# ML estimates for possibly hypothetical materials (not calculations)

We ran ML-r²SCAN on glassy Si0.9Ta0.1O0.559N0.994 (remark: a learned potential made the glass) and found that its total dielectric constant (electronic + ionic) is 8.2. When Bi2Mg9Te6 (C2, monoclinic) is calculated with ML-r²SCAN, the electronic part of the relative permittivity (εel) is 6.35. We ran ML-r2SCAN+rVV10 on glassy Hf0.38Ga0.23Zr0.21Ca0.18O0.766N0.626 (remark: a learned potential made the glass) and found that its density ρ is 6.75 g/cc. When a BaNb7O9(001) contact to AlF3(10-14) is calculated with ML-r2SCAN+rVV10 with HSE06 band edges (remark: this method failed a lab check), the electron barrier height is 2.39 eV. We ran ML-GGA-PBEsol on the (0001) surface of Ba2Ca2Cu15 (R-3m, rhombohedral) and found that its WF is 2.46 eV. When a TiAlN2(001) [rock salt (100)] contact to Mg3P2(110) is calculated with ML-r2SCAN+rVV10 with HSE06 band edges (remark: this method failed a lab check), the electron barrier height is 0.22 eV. We ran ML-r²SCAN on a dilute solid solution of platinum in face-centered cubic aluminium and found that its enthalpy of dissolution of the solute from its elemental form is -2.11 eV. When the GaAs0.8125P0.1875/Si0.40625Ge0.59375 heterojunction on Si0.5Ge0.5(001) is calculated with ML-HSE06 with spin–orbit coupling (remark: this method failed a lab check), the CBO (Si0.40625Ge0.59375 relative to GaAs0.8125P0.1875) is -0.18 eV. We ran ML-r²SCAN on Ta7GaO2 (Fm-3m) and found that its predicted Eg is 0.00 eV. When a ScAl3(111) contact to HfSiO4(101) is calculated with ML-r2SCAN+rVV10 with HSE06 band edges (remark: this method failed a lab check), the electron barrier height is 2.97 eV. We ran ML-HSE06 with spin–orbit coupling on the Ge/CdS heterojunction on Si0.25Ge0.75(110) (remark: this method failed a lab check) and found that its CBO (CdS relative to Ge) is -0.51 eV. We ran ML-r2SCAN+rVV10 on Ba11CdAs7H2Cl (P4/nmm, tetragonal) and found that its hole mass is 0.82 m0. We ran ML-r2SCAN+rVV10 with HSE06 band edges on CdO(100)/SrCaGe(100) and found that its VBO (CdO relative to SrCaGe) is -1.83 eV. We ran ML-GGA-PBEsol on FePdSb4 (P2/m) and found that its bulk resistivity at room temperature is 34.1 uOhm cm. When Nb2VCr2TcF18 (P-1, triclinic) is calculated with ML-r2SCAN+U, the enthalpy of formation is -3.01 eV atom⁻¹. We ran ML-r²SCAN on CaPm2TlN (P4/mmm, tetragonal) and found that its bulk resistivity at room temperature is 56 uOhm cm.